| Crystal | Symmetry | Case | Theory | Remark | Result |
|---|---|---|---|---|---|
| InAsSb (25% Sb)/CdSe heterojunction (substrate: In0.9375Ga0.0625As(001)) | - | - | ML-HSE06 + SOC | this method failed a lab check | hole barrier from the first layer into the second 1.1 eV |
| tetragonal Cd1 Cu2 Si1 Te4 | I-42m, tetragonal | point defect Li(Cd), growth conditions giving the lowest defect formation energy | ML-r2SCAN+rVV10 with HSE06 band edges | further charges may be stable | formation energy with Fermi level in mid gap -0.1 eV |
| tetragonal Al2 Ge1 Te1 | I-42d, tetragonal | (110) slab | an ML model of the study of adsorption in HSE06+D4 (starting from r2SCAN's structures) | - | adsorption energy of S by HSE06+D4 -1.0 eV |
| monoclinic Ba3 Mn2 O14 Si4 | C2/c, monoclinic | - | ML-HSE | - | electronic permittivity 3.1 |
| amorphous Sn46B31Ta23 | - | - | ML-r²SCAN | a learned potential made the glass; the modulus is about 15% above a fully relaxed glass's | Young's modulus 80 GPa |
| glassy Ta0.46Te0.39Mg0.15O2.08 | - | - | ML-r2SCAN with HSE06's shift | a learned potential made the glass; this method failed a lab check | predicted Tauc gap 4.1 eV |
| RuO2 on an InAlP2(110) substrate | - | - | ML-r²SCAN | - | interface energy -4.2 J/m² |
| rhombohedral Fe1 Ni2 O6 Pa1 | R3, rhombohedral | - | ML-r2SCAN+U | - | electron effective mass 20 m_e |
| ScBe2TeAs3Se7 | I-42d | - | ML-r²SCAN | - | hole mass 1.1 m_e |
| glassy Ti0.69Al0.31O1.845 | - | - | ML-r²SCAN | a learned potential made the glass | static dielectric constant 22 |
| MgVNi2P2H4O12 | P-1 | - | ML-r2SCAN+U | - | electron effective mass 24 m_e |
| ZnCd7GaCu15Ge7S31 | Pc | - | ML-r2SCAN and r2SCAN+rVV10 | - | static dielectric constant 10 |